These calculated values have been blurred a little, so none is exact.

Result for tetragonal AgGaS2(101) with a cubic Pt(110) overlayer (remark: this method failed a lab check: work of separation), approximate r2SCAN+rVV10 level, work of separation: 1.89 J m-2.
In the approximate DFT-r2SCAN description of As in place of Ge or Si at the interface of Si0.75Ge0.25 on Si(001) (1.69×10¹⁴ per cm²) (remark: the alloy is an ordered stand-in), the segregation energy from bulk Si is about -0.03 eV.
Next is the In0.6875Ga0.3125As0.75Sb0.25/InAs1−xSbx (x = 0.4375) heterojunction grown on AlSb(001) (remark: a layer has next to no gap), where approximate HSE06 + SOC puts the CBM of InAs0.5625Sb0.4375 relative to In0.6875Ga0.3125As0.75Sb0.25 at about 0.07 eV.
If you need the migration energy for two-dimensional diffusion in the (0 0 1) plane for Li_{i} diffusion in corundum alumina (1+ charge state), approximate DFT-r2SCAN gives 2.38 eV.
Method: approximate DFT-r2SCAN; property: relative energy for Ga-site substitution in the fourth GaAs atomic layer (main interface site = 0); structure: substitutional Ge on the Al or Ga site at the AlAs/GaAs(001) heterointerface (1.56×10¹⁴ cm⁻²); value: 0.04 eV.
The approximate DFT-r2SCAN prediction for the binding energy for Si_{Ga}^{•} + Sn_{Ga}^{•} ⇌ (Si_{Ga}-Sn_{Ga})^{••} (energy released on pairing) of a Si substitutional on Ga paired with a Sn substitutional on Ga in wurtzite gallium nitride (#186) is about -0.23 eV.
Entry for an Al substitutional on Si paired with a Hf substitutional on Si in β-silicon nitride (#176): approximate DFT-HSE06 binding energy for neutral pair from neutral constituents (energy released on pairing) = about 0.44 eV.
Method: approximate DFT-r2SCAN; property: binding energy for Al_{Zn}^{•} + Al_{Zn}^{•} ⇌ (Al_{Zn}-Al_{Zn})^{••} (energy released on pairing); structure: an Al substitutional on Zn paired with an Al substitutional on Zn in wurtzite zinc oxide (#186); value: about -0.99 eV.
